Estimates for ideal, clean interfaces

{"compound": "Y2C3(100) [I-43d]/BaSnO3(100) [Pm-3m] junction", "method": "ML-r2SCAN+rVV10", "remark": "this method failed a lab check: work of separation", "interface separation energy [J/m²]": 3.1}
{"compound": "Co(100) [Fm-3m]/Cs2S3(110) [Cmc21] junction", "method": "ML-r2SCAN+rVV10", "remark": "this method failed a lab check: work of separation", "interface separation energy [J/m²]": 1}
{"compound": "Y2C3(110) [I-43d]/RbNdS2(10-14) [R-3m] junction", "method": "ML-r2SCAN+rVV10", "remark": "this method failed a lab check: work of separation", "interface separation energy [J/m²]": 1}
{"compound": "Pd(111)/LiGaO2(010)", "method": "ML-r2SCAN+rVV10", "remark": "this method failed a lab check: a work of adhesion's change between two substrates", "work of interfacial separation per unit area [J/m²]": 1.4}
{"compound": "P-3m1 Ba5Nb4O15(0001) on Immm RbO(011)", "method": "ML-r2SCAN+rVV10", "interface separation energy [J/m²]": 0.6}
{"compound": "P63/mmc Be(10-10) on Pm-3m TbMg(111)", "method": "ML-r2SCAN+rVV10", "interface separation energy [J/m²]": 2.2}
{"compound": "V(110)/TaN-ended Ta2N(10−11)", "method": "ML-r2SCAN+rVV10", "remark": "this method has passed no lab check, and failed one on pairs that react", "work of interfacial separation per unit area [J/m²]": 4.2}
{"compound": "Ag(111) [Fm-3m]/Co2Si(001) [Pnma] junction", "method": "ML-r2SCAN+rVV10", "interface separation energy [J/m²]": 2.5}